# Values estimated by a neural network for possibly hypothetical materials (not calculations)

Compound; Space group; Case; Method; Formation energy E_f [eV]
Nb3Pb2; P4/mbm; neutral Nb vacancy, Nb-rich; ML-r2SCAN meta-GGA; 0.6
Nb3Si2Sn6Se5S5; P4/mmm; neutral sulfur vacancy, S-rich; ML-r²SCAN+rVV10; 2.7
ordered LaHfSi1.2Ge1.8; Cmmm; neutral germanium vacancy, Ge-rich; ML-r2SCAN meta-GGA; 1.1
Mg3Sc5N7; R3m; neutral N vacancy, N-rich; ML-r2SCAN meta-GGA; 2.7
HfTa2W3N3; Pmmn; neutral tantalum vacancy, Ta-rich; ML-r2SCAN meta-GGA; 3.2
LiSr3AuO6; R-3c; neutral gold vacancy, Au-rich; ML-r2SCAN meta-GGA; 5.9
Fe2VS4; P-1; neutral vanadium vacancy, V-rich; ML-r2SCAN meta-GGA; 3.6
Tc2Rh4In3; Cmce; neutral technetium vacancy, Tc-rich; ML-r2SCAN meta-GGA; 0.8
Mg2CdS3; Cmc2_1; neutral magnesium vacancy, Mg-rich; ML-r2SCAN meta-GGA; 6.4
CaRh2; P6/mmm; neutral calcium vacancy, Ca-rich; ML-r2SCAN meta-GGA; 3.9
ordered ZnTe0.25S0.75; P3m1; neutral sulfur vacancy, S-rich; ML-r2SCAN meta-GGA; 3.7
LiAlTl6ZnS12; P-1; neutral S vacancy, S-rich; ML-r²SCANh; 0.5